Surrogate-model predictions

* bixbyite indium(III) oxide, Y–Al defect pair (Y_In–Al_In): surrogate HSE06 Eb for (Al_In-Y_In)[+] formed from Al_In[+] + Y_In[0] (positive = bound) 0.15 eV
* theta-aluminum oxide, Nb–Li defect pair (Nb_Al–Li_Al): ML-predicted HSE06 Eb for EF at midgap (positive = bound) 2.23 eV
* monoclinic hafnia, S–Br defect pair (S_O–Br_O): estimated HSE06 Eb for (Br_O-S_O)[-] formed from Br_O[-] + S_O[0] (positive = bound) 0.71 eV
* 4H-silicon carbide (space group P63mc, #186), S–Cl defect pair (S_C–Cl_C): ML-estimated HSE06 (remark: shallow levels aren't counted) acceptor level (0/-) above Ev 3.02 eV
* gallium(III) nitride, Ni–La defect pair (Ni_i–La_Ga): estimated HSE06 Eb for neutral pair from neutral constituents (positive = bound) 0.24 eV
* silicon, Se–Pd defect pair (Se_Si–Pd_Si): estimated HSE06 (remark: shallow levels aren't counted) donor level (+/0) above Ev 0.71 eV
* diamond (carbon), Li–Ge defect pair (Li_C–Ge_C): ML-predicted HSE06 Eb for (Ge_C-Li_C)[0] formed from Ge_C[0] + Li_C[0] (positive = bound) 2.67 eV
* GeO2 (space group P42/mnm), Al migration by the interstitial mechanism, rutile, charge +1: surrogate HSE06 migration barrier 1.26 eV
* HfZrO4 (space group Pc), Ge on Hf's site next to interstitial O, an ordered alloy: ML-HSE06 Eb for Fermi level at the host's own trapped hole's level (positive = bound) 0.41 eV
* zinc-blende GaAs (space group F-43m), Mn on Ga's site next to Sn on Ga's site: ML-HSE06 (remark: shallow levels aren't counted) donor level (+/0) above Ev 0.13 eV
* low quartz (silicon dioxide), Sn–Sn defect pair (Sn_Si–Sn_Si): estimated HSE06 Eb for (Sn_Si-Sn_Si)[2-] formed from Sn_Si[-] + Sn_Si[-] (positive = bound) -0.32 eV
* β-Ga2O3 (space group C2/m), S on O's site next to Sb on Ga's site: ML-HSE06 (remark: shallow levels aren't counted) transition level (4+/2+) above Ev 0.95 eV
* zinc-blende ZnSe (space group F-43m), As on Se's site next to N on Se's site: estimated HSE06 Eb for EF at the CBM (positive = bound) -0.2 eV
* tetragonal SrTiO3 (space group I4/mcm), Fe on Ti's site next to interstitial Ni: surrogate HSE06 Eb for (Fe_Ti-Ni_i)[-] formed from Fe_Ti[-] + Ni_i[0] (positive = bound) 0.35 eV
* monoclinic zirconium dioxide, Be–Mg defect pair (Be_i–Mg_Zr): surrogate HSE06 Eb for neutral pair from neutral constituents (positive = bound) 7.49 eV
* indium(III) phosphide, Al hopping between interstitial positions, +3 charge state: ML-r2SCAN migration barrier 1.47 eV